ML phosphorene/Ti2CCl2
functional: ML-r2SCAN+rVV10
unrelaxed work of separation W_sep: 0.26 J/m^2

hexagonal lanthanum fluoride selenide (P63/mmc)
functional: ML-r²SCAN
low-frequency dielectric constant: 18.6

orthorhombic ordered W0.5Mo0.5Se2 (Amm2), neutral V_W, W-rich
functional: ML-r2SCAN+rVV10
formation energy: 5.84 eV

rhombohedral InVF6 (R-3)
functional: ML-HSEsol
predicted band-gap energy: 3.62 eV